Surrogate-model predictions

With surrogate HSE06, we obtain for Se substituting for O with the Hf_Al substitutional defect as its nearest neighbour in α-Al2O3 (remark: shallow levels aren't counted) a depth of the -1/-2 level below the CBM of 0.2 eV.
With ML-predicted HSE06, we obtain for Fe on Hf's site next to Ti on Hf's site in monoclinic HfO2 (remark: shallow levels aren't counted) an energy of the +1/0 transition below the conduction band bottom of 4.97 eV.